Neural-network predictions for materials that may not exist (not calculations)

## K<sub>4</sub>LiMgTaNiAs<sub>4</sub> in I222, vacant As site (Vac<sub>As</sub>)
ML-DD-RSH-CAM results
remark: further charges may be stable
transition level above valence band (0/-1): 1.78 eV

## LiCd<sub>2</sub>InS<sub>4</sub> in I-42m, vacant Li site (Vac<sub>Li</sub>)
ML-r2SCAN+rVV10 with HSE06 band edges results
remark: further charges may be stable
transition level above valence band (0/-1): 0.60 eV

## Mo2SiS6 in Cmm2, O on S's site
ML-r2SCAN+rVV10 with HSE06 band edges results
remark: further charges may be stable
transition level above valence band (0/-1): 1.50 eV

## OsTe2 in Pnnm, F on Te's site
ML-DD-RSH-CAM results
remark: further charges may be stable
transition level above valence band (0/-1): 0.50 eV

## HgF (mercury(I) fluoride) in I4/mmm, substitutional Zr impurity at the F site (Zr<sub>F</sub>)
ML-r2SCAN with HSE06 band edges results
remark: further charges may be stable
transition level above valence band (0/-1): 1.94 eV

## CaGeSiO<sub>5</sub> in C2/c, substitutional P impurity at the Si site (P<sub>Si</sub>)
ML-DD-RSH-CAM results
remark: further charges may be stable
transition level above valence band (0/-1): 7.33 eV

## Ba<sub>3</sub>InSe<sub>4</sub>Br in I4/mcm, substitutional I impurity at the Se site (I<sub>Se</sub>)
ML-DD-RSH-CAM results
remark: further charges may be stable
transition level above valence band (0/-1): 3.10 eV

## RhSbAs in P2<sub>1</sub>/c, vacant As site (Vac<sub>As</sub>)
ML-r2SCAN with HSE06 band edges results
remark: further charges may be stable
transition level above valence band (0/-1): 0.21 eV